Within ML-GGA-PBEsol, a (100) slab of Ni3 Os1 Si4 in Im$\bar{3}$m is found to have a work function of 4.79 eV.